Estimates, from a fitted model

# ML-estimated band gap [eV]; ML-estimated Debye temperature θ_D [kelvin]; ML-estimated hardness [GPa]
Cs0.04Rb0.96SmS2 | 3.6 260 2.0
Rb$_{2}$Cu$_{0.8}$Pd$_{0.2}$Br$_{4}$ | 1.5 130 0.8
Cs3 N1 | 1.0 86 0.68
Li$_{4.53}$Fe$_{0.47}$TeO$_{6}$ | 3.0 570 4.2
K1 O1 Se6 | 1.9 150 1.1
TlZn$_{0.02}$Cd$_{0.98}$Sb | 0.32 120 1.0
CeZn2.88Cd0.12P3 | 0.50 330 4.5
Sr2ZnAs2 | 1.3 270 3.5
Sr2PWO6 | 1.7 370 8
SrCuSe0.4S0.6F | 2.9 310 2.4
CsSnCl2.51Br0.49 | 2.5 160 0.55
monoclinic Br3 O9 Pr1 (P2$_{1}$/c) | 5.0 250 2.4
K1 S3 Tl1 Zr1 | 1.8 210 1.5
LiGaSe$_{0.12}$Te$_{1.88}$ | 2.1 200 2.0
Nd2 O10 Rb2 Ti3 | 3.4 440 6.8
Ba3 Ho2 S16 Sb4 | 2.1 220 1.8